A fitted model's guesses for known or invented materials (not first-principles results):

We ran ML-DFT (r2SCAN) on Sr3CaIn7Pd21S28 (space group P6/m) and found that its estimated E_g is 0.00 eV.

When potassium manganese uranium oxide (K2MnU3O11) (space group P4/nmm) is calculated with ML-hybrid DFT (HSE06), the E_f is -2.91 eV/atom.

When Ba3Li(CN)3 (space group C2/c) is calculated with ML-DFT (r2SCAN), the E_f is -0.63 eV/atom.

When melt-quenched amorphous Ta0.78In0.12W0.05Mg0.05O2.33 is calculated with ML-r²SCAN+rVV10 (remark: a learned potential made the glass), the Young's modulus E is 89 GPa.

When a neutral iridium-site vacancy (V(Ir)) in intermetallic Ti2IrAu (space group P4/mmm) (Ir-rich regime) is calculated with ML-DFT (r2SCAN), the formation energy is 2.96 eV.

We ran ML-DFT-PBEsol on the (001) surface of Ti2W7N10 (space group Pm) and found that its surface energy is 2.51 J/m^2.

We ran ML-DFT (r2SCAN) on MgRuAl4 (space group Pmma) and found that its B_0 is 99 GPa.

When a neutral copper-site vacancy (V(Cu)) in copper cobalt oxide (Cu6CoO8) (space group Fm-3m) (Cu-rich regime) is calculated with ML-DFT (r2SCAN), the formation energy is 2.55 eV.

We ran ML-r²SCAN+rVV10 on a (001) slab of lead titanium oxide (PbTi2O5) (space group Pbca) and found that its surface energy is 0.60 J/m^2.

We ran ML-DFT (r2SCAN) on a (111) slab of nickel bismuth nitride (Ni3BiN) (space group P4/nmm) and found that its work function Φ is 4.45 eV.

When interstitial H in In2SnO5 (space group Cmcm) is calculated with ML-DD-RSH-CAM (remark: further charges may be stable), the charge-state transition level (0/+) referenced to the VBM is 4.26 eV.

When BaZr0.25Ti0.75O3/KTaO3, coherently strained to (001)-oriented SrTiO3 is calculated with an ML model of a dielectric-dependent hybrid with spin–orbit coupling (remark: this method failed a lab check), the valence band step from KTaO3 to BaZr0.25Ti0.75O3 is 0.29 eV.

We ran ML-r²SCAN+U on AgNiPO4 (space group I-4) and found that its effective mass of holes is 5.4 m0.

When a neutral tellurium-site vacancy (V(Te)) in Ba2Zn3Ga2Te2O6 (space group Pnma) (Te-rich regime) is calculated with ML-r²SCAN+rVV10, the formation energy is 2.98 eV.

When melt-quenched amorphous Si0.52Te0.48O2 is calculated with ML-r²SCAN+rVV10 (remark: a learned potential made the glass), the density (d) is 4.03 g/cm^3.

We ran ML-DFT-PBEsol on Rb3Pa2PuO9 (space group P-3m1) and found that its B_0 is 127 GPa.

We ran ML-DFT (r2SCAN) on LaBS3 (space group C2/m) and found that its ε_elec from r2SCAN is 6.24.

When Mg migration by the vacancy mechanism in MgAl2S4 (space group Fd-3m) (charge: 2, path: the easiest) is calculated with ML-r²SCAN on a learned potential's paths, the activation barrier for hopping is 0.68 eV.

We ran ML-hybrid DFT (HSE06) on Mg4Sc3Tl3Zn7Te12S5 (space group I-42m) and found that its estimated E_g is 1.81 eV.

When melt-quenched amorphous As13Se49Si38 is calculated with ML-r²SCAN+rVV10 (remark: a learned potential made the glass), the Young's modulus E is 22.3 GPa.

We ran ML-hybrid DFT (HSE06) on BaCo18O26 (space group I4/m) and found that its estimated E_g is 2.25 eV.

We ran ML-DD-RSH-CAM on a native cadmium interstitial (Cd(i)) in cadmium zinc sulfide (Cd4ZnS5) (space group I-4) (remark: further charges may be stable) and found that its charge-state transition level (0/+) referenced to the VBM is 2.73 eV.

We ran ML-r²SCAN, quasi-harmonic to first order on sodium gallium germanide (Na5GaGe2) (space group P2_1/m) and found that its mean linear thermal expansion coefficient at 300 K from r2SCAN is 32.3 ppm/K.

We ran ML-hybrid DFT (HSE06) on TiRuAl2 (space group F-43m) and found that its ε_∞ is 25.2.

When a (001) slab of NiV5(PO4)6 (space group P1) (from the bulk band edges) is calculated with ML-hybrid DFT (HSE06), the ionization potential is 6.40 eV.

When copper scandium aluminum oxide (Cu3ScAl2O6) (space group P6_3/mcm) is calculated with ML-DFT (r2SCAN), the ε_elec from r2SCAN is 5.25.

We ran ML-HSE06 on a learned potential's paths on O migration by the vacancy mechanism in YScO3 (space group Pnma) (charge: -2, path: the easiest) and found that its activation barrier for hopping is 0.51 eV.

When PdCu/GaAs(110) is calculated with ML-r²SCAN with HSE06 band edges (remark: this method failed a lab check), the barrier height Φ_Bn is 0.66 eV.

We ran ML-r²SCAN+rVV10 on Cs2PbCl6(100)/AlGaAs2(112) [zincblende (110)] (remark: this method failed a lab check) and found that its interfacial work of separation is 0.29 J/m^2.

We ran ML-r²SCAN on a learned potential's paths on diffusion of interstitial indium in InGa4Te5At9Pb2 (space group Pbca) (path: the easiest) and found that its activation barrier for hopping is 0.58 eV.

We ran ML-r²SCAN+U, with HSE06's ε∞ on BaBiFeTiO6 (space group Pmc2_1) and found that its ε_s is 41.5.

When interstitial F in BaPb3N2F2 (space group Cmce) is calculated with ML-r²SCAN with HSE06 band edges (remark: further charges may be stable), the charge-state transition level (-/0) referenced to the VBM is 0.30 eV.